## As<sub>9</sub>La<sub>2</sub>Se<sub>9</sub>Y (space group Amm2)
ML-HSE06 results
estimated band gap: 0.14 eV